# Estimates from a network trained on simulations for possibly hypothetical materials

Crystal, Space group, Functional, Remark, Result
"AlSb0.5As0.5/Mg0.5625Cd0.4375S heterojunction, strained to GaAs (110)", -, ML-HSE06 + spin-orbit coupling, this method failed a lab check, valence band discontinuity ΔEv (positive if higher in the first layer) 2.32 eV
La1 Zn5, #63, ML-r2SCAN, without LO-TO splitting, top zone-centre optical mode 237 cm-1
BAs(110) on top of AlAsO4(0001), -, ML-r²SCAN+rVV10 with HSE06 band edges, -, valence band discontinuity ΔEv (positive if higher in the film) 3.94 eV
BaCa/HfO2 gate stack, -, ML-r2SCAN, a learned potential made the glass; this method failed a lab check, WF_eff 3.23 eV
LaFeGe3As3, R-3m, ML-r2SCAN, -, bare plasma frequency ωpl 1.44 eV
Ge6 Se13 Te2 Zn1, #14, ML-r²SCAN+rVV10, -, electron effective mass m* 0.86 m₀
Cr1 F8 Ti1 Tl2, #2, ML-r²SCAN+U+rVV10, without LO-TO splitting, top zone-centre optical mode 604 cm-1
Lu3 O6 Ti1, #148, ML-r²SCAN+rVV10, -, shear modulus of elasticity 68 GPa